These calculated values have been blurred a little, so none is exact.

Within approximate r2SCAN+rVV10, the W$_{sep}$ for Fd-3m ZrW2(110) on Cmcm NiB(010) comes to 4.70 J m⁻².
Based on approximate HSE06, the metastable transition level ε(-/2-) measured down from the CBM for the Zn–Ge complex (ZnAl–GeAl) in 2H-AlN is estimated at 1.01 eV.
Question: For a CuAlTe$_{2}$(001) [I-42d]/GaP(100) [F-43m] junction, what is the E$_{v}$(CuAlTe$_{2}$) - E$_{v}$(GaP) in approximate r2SCAN+rVV10 with HSE06 band edges? Answer: about 0.42 eV.
Question: For the O–B complex (O$_\text{i}$–B$_\text{Si}$) in beta-Si$_{3}$N$_{4}$ (remark: the host may rearrange around B_Si–O_i(-3); B_Si–O_i can rearrange into a lower defect), what is the transition level ε(-/3-) measured from the VBM in approximate PBE0? Answer: about 3.60 eV.
Approximate r2SCAN+rVV10 puts the W$_{sep}$ for YPt$_{3}$(100) [Pm-3m] on top of Bi$_{2}$O$_{2}$Se(101) [I4/mmm] (remark: this method failed a lab check: work of separation) at 1.65 J m⁻².
In approximate r²SCAN, the upper-bound migration barrier for 3D percolation associated with interstitial Mn diffusion in HfSiO$_{4}$ (I4$_{1}$/amd, zircon-type, net charge 0, unpaired electrons: 3) is 2.71 eV.
